Estimates for ideal, clean interfaces

We ran estimated r2SCAN+rVV10 on a tetragonal Sn(100)/β′-TaRu(101) stack and found that its work of separation is 2.9 J/m².
We ran estimated r2SCAN+rVV10 on a fcc Ni(100)/fcc Au(110) stack and found that its work of separation is 3.2 J/m².
We ran estimated r2SCAN+rVV10 on a trigonal Ti₆O(10-10)/orthorhombic ZnGeN₂(100) stack (remark: this method failed a lab check: work of separation) and found that its work of separation is 3.8 J/m².
We ran estimated r2SCAN+rVV10 on I4/mmm TiAl3(101) on Fd-3m TiW(110) [bcc (110)] and found that its work of separation is 3.7 J/m².
When a cubic NiMnSb(110)/orthorhombic Pd₂B(101) stack is calculated with estimated r2SCAN+rVV10, the work of separation is 2.5 J/m².
We ran estimated r2SCAN+rVV10 on a β′-TaRu(101)/β-Mo₂N(001) stack and found that its work of separation is 4.5 J/m².
When Pm-3m Ni3Ge(110) on P21/c Ba3As14(010) is calculated with estimated r2SCAN+rVV10 (remark: this method failed a lab check: work of separation), the work of separation is 2.6 J/m².
When a cubic YPt₃(110)/rhombohedral Ti₅Al₂C₃(0001) stack is calculated with estimated r2SCAN+rVV10, the work of separation is 5.4 J/m².
When I41/amd ScVO4(101) on Imma Ca3GeO(121) is calculated with estimated r2SCAN+rVV10, the work of separation is 1.8 J/m².
We ran estimated r2SCAN+rVV10 on Fd-3m Ge(110) on Cmce BaB2Se6(001) and found that its work of separation is 0.6 J/m².
We ran estimated r2SCAN+rVV10 on a fcc Ac(111)/hexagonal Mg(0001) stack and found that its work of separation is 1.4 J/m².
When a FeB-type ZrGe(001)/bcc Ta(110) stack is calculated with estimated r2SCAN+rVV10, the work of separation is 3.7 J/m².